compound & symmetry & functional & electron band mass [m0] \\
\hline
ScGaI4 & C2/m & ML-r²SCAN+rVV10 & 1.20 \\
orthorhombic Cd2ZnSe2S & Cmc2_1, no. 36 & ML-r²SCAN & 0.136 \\
monoclinic K2MgZrS4 & P2/m, no. 10 & ML-r²SCAN & 0.69 \\
monoclinic ordered K1.5Na0.5ZrO3 & C2/m, no. 12 & ML-r²SCAN & 1.37 \\
Ba3La3Hf4TaO18 & R3m & ML-r²SCAN & 2.31 \\
orthorhombic PdInF5 & C222_1, no. 20 & ML-r²SCAN & 7.8 \\
RbInGeCl6 & P21 & ML-r²SCAN & 1.21 \\
orthorhombic BaMgH4 & Cmcm, no. 63 & ML-r²SCAN & 0.56 \\
triclinic C18H18N4NiO6 & P-1, no. 2 & ML-r²SCAN+rVV10 & 6.2 \\
monoclinic RbY2TaF12 & P2, no. 3 & ML-r²SCAN & 27.1 \\
monoclinic TlCoInBr6 & C2, no. 5 & ML-r²SCAN+U+rVV10 & 15.3 \\
TiSeO3·H2O & P21/c & ML-r²SCAN+U+rVV10 & 4.3 \\
Rb2SnB6O12 & R-3c & ML-r²SCAN & 0.65 \\
ThNp3O8 & Pm-3m & ML-r²SCAN & 7.3 \\
rhombohedral La5Ti4OsO18 & R3, no. 146 & ML-r²SCAN+U & 5.0 \\
GaZrF7 & P21/c & ML-r²SCAN & 7.8 \\